Surrogate-model predictions

We ran ML-estimated r2SCAN+rVV10 on Cu(111) (Fm-3m)/LaCd(100) (Pm-3m) and found that its work of separation is 2.55 J/m². When Ca2V2O7(001) (P-1)/SrGeTeO6(0001) (P312) is calculated with ML-estimated r2SCAN+rVV10, the work of separation is 0.69 J/m². When Ir2Si(001) (Pnma)/Nd2O2Se(01-11) (P-3m1) is calculated with ML-estimated r2SCAN+rVV10 (remark: this method failed a lab check: work of separation), the work of separation is 1.49 J/m². When Pnma TiB(101) on I4/mmm Gd2BiO2(101) is calculated with ML-estimated r2SCAN+rVV10, the work of separation is 2.89 J/m². We ran ML-estimated r2SCAN+rVV10 on CuSe2(001) (Pnnm)/In(101) (I4/mmm) and found that its work of separation is 0.96 J/m². We ran ML-estimated r2SCAN+rVV10 on P2/c MgWO4(010) on I4/mmm Sr2ZnN2(110) and found that its work of separation is 0.88 J/m². We ran ML-estimated r2SCAN+rVV10 on Cmcm HfTe5(021) on P63/mmc Ti2GaN(0001) and found that its work of separation is 2.47 J/m². When MoO2(100) (P2_1/c)/GaSe(0001) (P-6m2) is calculated with ML-estimated r2SCAN+rVV10 (remark: this method failed a lab check: work of separation), the work of separation is 0.34 J/m². When Nb3Au(110) (Pm-3n)/PtGe2(010) (Pnnm) is calculated with ML-estimated r2SCAN+rVV10, the work of separation is 3.44 J/m². We ran ML-estimated r2SCAN+rVV10 on P63/mmc Mg(0001) on F-43m GaAs(111)A (remark: this method failed a lab check: work of separation) and found that its work of separation is 1.09 J/m². When In(001) (I4/mmm)/ThCl4(001) (I4_1/amd) is calculated with ML-estimated r2SCAN+rVV10 (remark: this method failed a lab check: work of separation), the work of separation is 0.27 J/m². When W5Si3(110) (I4/mcm)/PrCd(110) (Pm-3m) is calculated with ML-estimated r2SCAN+rVV10, the work of separation is 2.81 J/m². When Nb3Au(100) (Pm-3n)/TiH2(101) (I4/mmm) is calculated with ML-estimated r2SCAN+rVV10, the work of separation is 2.99 J/m². When NbAu2(11-20) (P6/mmm)/Cs2S3(110) (Cmc2_1) is calculated with ML-estimated r2SCAN+rVV10 (remark: this method failed a lab check: work of separation), the work of separation is 1.15 J/m². We ran ML-estimated r2SCAN+rVV10 on NdTe(100) (Fm-3m)/Hf(10-10) (P6_3/mmc) and found that its work of separation is 1.82 J/m². We ran ML-estimated r2SCAN+rVV10 on Pm-3m TmMg(100) on Pm-3m PbTiO3(100) (remark: this method failed a lab check: work of separation) and found that its work of separation is 3.02 J/m².